Estimates for ideal, clean interfaces

iron (110) [Im3̄m]/magnesium tungstate (010) [P2/c] | estimated r²SCAN+rVV10 (remark: this method failed a lab check: work of separation) | work of separation 1 J/m²
tantalum tetratelluride (100) [P4/mcc]/erbium antimonide (100) [Fm3̄m] | estimated r²SCAN+rVV10 | work of separation 0.6 J/m²
potassium chloride (110) [Fm3̄m]/lanthanum zirconate (110) [Fd3̄m] | estimated r²SCAN+rVV10 | work of separation 0.4 J/m²
Fm-3m ErAs(100) on P21/c Ca3WO6(10-1) | estimated r²SCAN+rVV10 (remark: this method failed a lab check: work of separation) | work of separation 1.2 J/m²
I4/mcm Ni2B(101) on P4mm BaTiO3(100) | estimated r²SCAN+rVV10 (remark: this method failed a lab check: work of separation) | work of separation 1.8 J/m²
SrTl (110) [Pm3̄m]/ruthenium diantimonide (010) [Pnnm] | estimated r²SCAN+rVV10 (remark: this method failed a lab check: work of separation) | work of separation 1.5 J/m²
diniobium carbide (100) [Pnma]/ditantalum boride (101) [I4/mcm] | estimated r²SCAN+rVV10 | work of separation 4.2 J/m²
holmium (0001) [P6₃/mmc]/copper(II) sulfide (0001) [P6₃/mmc] | estimated r²SCAN+rVV10 | work of separation 4.8 J/m²
LaCd (111) [Pm3̄m]/ZrNi₃ (0001) [P6₃/mmc] | estimated r²SCAN+rVV10 | work of separation 3.3 J/m²
V₃B₂ (201) [P4/mbm]/calcium oxide (100) [Fm3̄m] | estimated r²SCAN+rVV10 (remark: this method failed a lab check: work of separation) | work of separation 1.2 J/m²
niobium phosphide (101) [I4₁md]/copper (110) [Fm3̄m] | estimated r²SCAN+rVV10 | work of separation 3.1 J/m²
OsAl₂ (001) [I4/mmm]/zirconia (100) [Pca2₁] | estimated r²SCAN+rVV10 | work of separation 2 J/m²
zinc sulfide (101̄0) [P6₃mc]/aluminum niobate (001) [C2/m] | estimated r²SCAN+rVV10 | work of separation 0.6 J/m²
silicon nitride (101̄0) [P31c]/Sr₂ZnN₂ (001) [I4/mmm] | estimated r²SCAN+rVV10 | work of separation 2.3 J/m²
nickel disilicide (111) [Fm3̄m]/tantalum pentoxide (110) [C2/c] | estimated r²SCAN+rVV10 (remark: this method failed a lab check: work of separation) | work of separation 1.1 J/m²
Co₂MnGa (110) [Fm3̄m]/yttrium monosilicide (001) [Cmcm] | estimated r²SCAN+rVV10 | work of separation 2.8 J/m²
I4/mcm Ta5Ge3(110) on Fm-3m K2Te(111) | estimated r²SCAN+rVV10 (remark: this method failed a lab check: work of separation) | work of separation 0.8 J/m²
P4/mmm MnPd(110) on R-3m RbHoSe2(0001) | estimated r²SCAN+rVV10 (remark: this method failed a lab check: work of separation) | work of separation 0.4 J/m²
SrNbO₃ (010) [Pnma]/strontium zirconate (001) [Pnma] | estimated r²SCAN+rVV10 (remark: this method failed a lab check: work of separation) | work of separation 1.5 J/m²
vanadium nitride (100) [Fm3̄m]/lithium cobalt oxide (0001) [R3̄m] | estimated r²SCAN+rVV10 (remark: this method failed a lab check: work of separation) | work of separation 0.9 J/m²
film of beryllium (0001) on dinickel silicide (100) (Co2Si structure) | estimated r²SCAN+rVV10 (remark: this method has passed no lab check, and failed one on pairs that react) | work of separation 3.2 J/m²
silver (100) [Fm3̄m]/lutetium (101̄1) [P6₃/mmc] | estimated r²SCAN+rVV10 | work of separation 2.7 J/m²
silicon ditelluride (0001) [P3̄m1]/yttrium oxyfluoride (0001) [R3̄m] | estimated r²SCAN+rVV10 (remark: this method failed a lab check: work of separation) | work of separation 0.3 J/m²
aluminum (100) [Fm3̄m]/barium peroxide (001) [I4/mmm] | estimated r²SCAN+rVV10 (remark: this method failed a lab check: work of separation) | work of separation 2.5 J/m²
gallium phosphide (110) [F4̄3m]/potassium bismuthide (0001) [P6₃/mmc] | estimated r²SCAN+rVV10 | work of separation 0.6 J/m²
P63/mmc Zr(0001) on Fd-3m NdPt2(100) | estimated r²SCAN+rVV10 | work of separation 3.9 J/m²
hafnium nitride (100) [Fm3̄m]/iron rhodium (100) [Pm3̄m] | estimated r²SCAN+rVV10 | work of separation 3 J/m²
hafnium oxide (101) [P4₂/nmc]/tin disulfide (0001) [P3̄m1] | estimated r²SCAN+rVV10 | work of separation 0.5 J/m²
SrGa₄ (103) [I4/mmm]/potassium uranate (001) [I4/mmm] | estimated r²SCAN+rVV10 (remark: this method failed a lab check: work of separation) | work of separation 0.5 J/m²
molybdenum mononitride (112̄0) [P6₃mc]/copper dialuminide (211) [I4/mcm] | estimated r²SCAN+rVV10 | work of separation 2.9 J/m²
cobalt monogermanide (001) [C2/m]/ZrRh₃ (111) [Pm3̄m] | estimated r²SCAN+rVV10 | work of separation 3.8 J/m²
Pd₅B₂ (100) [C2/c]/zirconium diboride (112̄0) [P6/mmm] | estimated r²SCAN+rVV10 | work of separation 3.6 J/m²